| crystal | symmetry | system | method | remark | result |
|---|---|---|---|---|---|
| orthorhombic Na3TlO2 | Ibam, no. 72 | - | ML-HSE06 hybrid DFT | - | electronic dielectric constant 4.1 |
| As21Ga13Se54Te12 glass | - | - | ML-r2SCAN+rVV10 | a learned potential made the glass | mass density 4.7 g/cm^3 |
| (310)-oriented one-third collapsed orthorhombic SrNi2P2 surface | - | - | ML-RPBE | - | RPBE ΔE_ads(*H) 0.1 eV |
| orthorhombic Rb2Sr2MoSe5S | Cmmm, no. 65 | - | ML-r2SCAN+rVV10 | - | formation energy from the elements -1.4 eV atom⁻¹ |
| Al44H12N10O34 glass (density 2.690 g/cm³) | - | - | ML-r2SCAN+rVV10 | a learned potential made the glass | Young's modulus 240 GPa |
| P2/c ZnWO4(010) on Pnma Sb2S3(100) | - | - | ML-r2SCAN+rVV10 | this method failed a lab check | W_sep 0.3 J/m² |
| monoclinic ThZnCuGe2 | P2/m, no. 10 | - | ML-r2SCAN, quasi-harmonic to first order | - | r²SCAN orientation-averaged coefficient of linear thermal expansion at 300 K 13 ppm/K |
| monoclinic Na3Y3US8 | C2/m, no. 12 | - | ML-HSE06 hybrid DFT | - | predicted energy band gap 2.5 eV |
| orthorhombic ZnSiAg2GeSe5 | Ccc2, no. 37 | - | ML-HSE06+D3 | - | predicted energy band gap 1.7 eV |
| trigonal LiTlNbCl6 | P-31c, no. 163 | chlorine vacancy (V_{Cl}) | ML-HSE06 hybrid DFT | further charges may be stable | (0/-1) CTL above the VBM 1.8 eV |
| Hf2Nb | P-3m1 | - | ML-r2SCAN meta-GGA | - | predicted energy band gap 0.0 eV |
| orthorhombic PtSnSe | Pca21, no. 29 | interstitial hydrogen atom (H_{i}) | ML-r2SCAN with HSE06 band edges | further charges may be stable | (+1/0) CTL above the VBM 0.6 eV |